Estimated by a model fitted to DFT

{"formula": "zircon-type ZrSiO4", "case": "Cu_Zr-Na_Si associate", "xc": "ML-predicted HSE06", "pairing energy (energy cost of separating the pair) for Cu_Zr′ + Na_Si′ → (Cu_Zr–Na_Si)′′ [eV]": 1.42}
{"formula": "alpha-SnO", "sg": "P4/nmm", "case": "Cl on O's site next to P on O's site", "xc": "surrogate HSE06", "pairing energy (energy cost of separating the pair) for Cl_O^{•} + P_O′ → (Cl_O–P_O)^{×} [eV]": 0.36}